Output of a DFT surrogate for materials that may not exist:

According to ML-r2SCAN, Ba$_{3}$Sr$_{3}$La$_{2}$Mg$_{8}$ [P$\bar{4}$m2] has a Drude plasma energy ħΩ_p of 2.5 eV. At the ML-r2SCAN level, NbPd$_{3}$Te [Amm2] shows a Drude plasma energy ħΩ_p of 3.1 eV. At the ML-r2SCAN level, Mn$_{2}$Nb$_{8}$V$_{5}$Ga$_{4}$ [P$\bar{3}$1m] shows a Drude plasma energy ħΩ_p of 2.2 eV. According to ML-r2SCAN, V$_{6}$CoMg [Cmmm] has a Drude plasma energy ħΩ_p of 3.1 eV. According to ML-r²SCAN+rVV10, Ba6BrAs2 [C2/m, monoclinic] has a Drude plasma energy ħΩ_p of 1.3 eV. According to ML-r2SCAN, Al$_{8}$Cu$_{3}$GeIr$_{2}$ [R$\bar{3}$m] has a Drude plasma energy ħΩ_p of 4.4 eV. According to ML-r²SCAN+rVV10, Zn$_{5}$CN$_{2}$ [I$\bar{4}$m2] has a Drude plasma energy ħΩ_p of 1.8 eV. At the ML-r2SCAN level, Ti$_{8}$ZnGe$_{2}$ [C2/m] shows a Drude plasma energy ħΩ_p of 1.4 eV. According to ML-r2SCAN, BaPt$_{2}$In$_{5}$ [Immm] has a Drude plasma energy ħΩ_p of 4.4 eV. According to ML-r²SCAN+D4, from the Fermi surface, Be$_{2}$In$_{13}$Te$_{9}$ [P$\bar{1}$] has a direction-averaged plasma frequency of 2.2 eV. According to ML-r2SCAN, CoNi$_{6}$Rh$_{2}$ [C2/m] has a Drude plasma energy ħΩ_p of 5.1 eV. According to ML-r2SCAN, Ti$_{5}$Al$_{8}$In$_{3}$W$_{2}$C$_{10}$ [C2/c] has a Drude plasma energy ħΩ_p of 2.7 eV. At the ML-r2SCAN level, Nb$_{2}$BeSi$_{6}$ [C222] shows a Drude plasma energy ħΩ_p of 3.8 eV. According to ML-r²SCAN+U, Ni$_{2}$PdIrO$_{8}$ [Cmmm] has a Drude plasma energy ħΩ_p of 1.6 eV. According to ML-r2SCAN, NiAu$_{4}$Zn$_{5}$ [P4/mmm] has a Drude plasma energy ħΩ_p of 8.1 eV. At the ML-r2SCAN level, HoCu4Be [P-6m2, hexagonal] shows a Drude plasma energy ħΩ_p of 5.5 eV. At the ML-r2SCAN level, CuRh3In2 [P6/mmm] shows a Drude plasma energy ħΩ_p of 4.5 eV. At the ML-r2SCAN level, La$_{6}$NiP$_{4}$Pd [Imm2] shows a Drude plasma energy ħΩ_p of 1.4 eV. At the ML-r²SCAN+rVV10 level, Ca$_{3}$Bi$_{2}$Sb [P6$_{3}$/mcm] shows a Drude plasma energy ħΩ_p of 4.2 eV. At the ML-r2SCAN level, Sc2Rh3In2 [R-3m] shows a Drude plasma energy ħΩ_p of 4.0 eV. According to ML-r2SCAN, Sc2Hf2Zr3 [C2/m] has a Drude plasma energy ħΩ_p of 2.9 eV. According to ML-r²SCAN+rVV10, Mn2TaSe6 [C2/m] has a Drude plasma energy ħΩ_p of 2.3 eV. At the ML-r2SCAN level, Tm$_{2}$Ru$_{5}$SnGe$_{2}$ [P4/mbm] shows a Drude plasma energy ħΩ_p of 2.9 eV. According to ML-r2SCAN, NbMoB2 [Pmc21] has a Drude plasma energy ħΩ_p of 5.5 eV.